All values below are estimates from a machine-learned model of what the named method would give, not calculations or measurements. Some random noise has been added.

Using estimated DFT-r2SCAN, we find that the best-site segregation energy (interface minus semiconductor interior) for one Se atom in place of a host Ge atom at the interface of Ge(100) with an overlayer of a-TiO$_{2}$ (remark: an idealized interface; a learned potential made the glass) is -1.5 eV.
The interstitial trapping energy that estimated DFT-HSE06 assigns to one Sc atom in an interstitial position trapped by a vacant site bordered by four As in substitutional positions in diamond cubic Si (No. 227) (remark: all defects neutral) is 2.6 eV.
What does estimated DFT-r2SCAN give for the best-site segregation energy of an extra Fe atom between lattice sites placed at the Al (fcc)-on-Si(110) interface (remark: an idealized interface)? -2.62 eV.
The estimated DFT-r2SCAN functional places the energy of segregation (dopant at the optimal interface site minus dopant in the semiconductor) for a single N interstitial where LuSi (CrB type) meets SiGe(100) (remark: an idealized interface) at about -1.83 eV.
Note that the estimated r²SCAN+rVV10 relaxed work of separation (impurity left on the energetically preferred surface) for Ta(110)/Mn5Si3-structured Ti$_{5}$Si$_{3}$(10$\bar{1}$0) with 1.5e15 atoms/cm² of B between film and substrate (remark: this method has passed no lab check, and failed one on pairs that react) is 4.4 J/m².
The estimated DFT-r2SCAN data give the relaxed work of separation (cost per unit area of detaching the film, with the impurity on the more favourable face) for Ag(111) deposited over 2.3e14 N atoms per square centimetre on spinel-structured MgAl$_{2}$O$_{4}$(001) (remark: not checked against measurements) as about 0.40 J/m².
Note that the estimated DFT-r2SCAN relaxed separation work (lower of the values for leaving the impurity on the film or on the substrate) for the Al(111)/Ti-ended aluminium diboride-structured TiB$_{2}$(0001) interface after the addition of 9.0 O atoms per square nanometre (remark: not checked against measurements) is about 1.8 J/m².
The estimated DFT-HSE06 result for the Eb for neutral pair from neutral constituents (positive = bound) of an O self-interstitial next to a Ti vacancy in tetragonal strontium titanium oxide (I4/mcm, No. 140) is 1.5 eV.
The estimated DFT-HSE06 data give the binding energy E_b for neutral pair from neutral constituents (energy released on pairing) for a Co-on-Hf substitution adjacent to a H-on-O substitution in monoclinic hafnium oxide as 1.0 eV.
Within the estimated DFT-HSE06 approximation, the pairing energy for neutral defects (isolated defects minus complex) for Ag on Ge's site next to interstitial H in zinc-blende SiGe (F-43m, an ordered alloy) takes the value 1.9 eV.
The estimated DFT-HSE06 prediction for the binding energy (positive if they attract) (between neutral defects) of Re at the Ge position complexed with Ba at the Si position in zinc-blende GeSi (F$\bar{4}$3m, #216, an ordered alloy) is 1.8 eV.
